Task: estimate the ML-r²SCAN result for Co4IrGa12 in Im-3m.
Answer: universal anisotropy index 0.176

Q: What does ML-r²SCAN give for Ca3SnO4 in P-1?
A: The universal anisotropy index is 0.52.

Q: What does ML-r²SCAN give for Y3Ag2Mn in P4/mmm?
A: The universal anisotropy index is 0.139.

Task: estimate the ML-r2SCAN+U result for ZnSrCaFeO6 in F-43m.
Answer: universal anisotropy index 0.183

Q: What does ML-r²SCAN give for Ti2RhGe2 in P4/mbm?
A: The universal anisotropy index is 0.175.

Task: estimate the ML-r²SCAN result for HoFe18CoSi3C3 in P-4m2.
Answer: universal anisotropy index 0.168

Task: estimate the ML-r²SCAN result for BaMgCoAu2 in C2/m.
Answer: universal anisotropy index 0.81

Q: What does ML-r²SCAN give for Np3Ag in P4/mmm?
A: The universal anisotropy index is 0.61.